Output of a DFT surrogate for possibly hypothetical materials (not simulated directly).

Within ML-r2SCAN+rVV10, Ti-terminated CaTiO3 (010) covered by W (110) (remark: this method failed a lab check) is found to have a work of interfacial separation per unit area of 2.26 J/m^2.
Within ML-r2SCAN+rVV10, Fm-3m Au (111) on R-3c Al6Ge5 (10-11) (remark: this method failed a lab check) is found to have an interface separation energy of 2.27 J/m^2.
In20Yb5Cu5LiNa (Cm) was studied in ML-r2SCAN, where its formation energy per atom equals -0.33 eV atom⁻¹.
Ba3Si4Te (Pnma) was studied in ML-r2SCAN, where its conduction-band effective mass equals 0.80 m0.
PtRuPdIrSn2 (I4mm) was studied in ML-r2SCAN, where its bulk resistivity at room temperature equals 19.2 μΩ cm.
Ba3SrAs4C3 (P21/c) was studied in ML-r2SCAN+rVV10 (remark: without LO-TO splitting), where its highest-frequency Γ mode without LO–TO splitting equals 1658 cm⁻¹.
Fe2Sb3Te5Au4 (Imm2) was studied in ML-PBEsol, where its bulk resistivity at room temperature equals 117 μΩ cm.
Within ML-HSE06 + spin-orbit coupling, a Si0.59375Ge0.40625/In0.5Al0.3125Ga0.1875P heterostructure grown on Si(001) (remark: this method failed a lab check) is found to have a VBO (Si0.59375Ge0.40625 − In0.5Al0.3125Ga0.1875P) of 0.54 eV.
Within ML-r2SCAN+rVV10 with HSE06 band edges, Fe(110) on Si2N2O(110) (sinoite structure) is found to have an n-type Schottky barrier height of 3.89 eV.
The (010) surface plane of HgNi2Ti (Pmma) was studied in ML-r2SCAN, where its surface energy γ equals 0.85 J/m^2.
The germanium vacancy in CaGe2P2 (P42mc) was studied in ML-HSE06 (remark: further charges may be stable), where its charge-state transition level (0/+) referenced to the VBM equals 0.12 eV.
Within ML-r2SCAN, BiLaS2Te (I4mm) is found to have a conduction-band effective mass of 0.205 m0.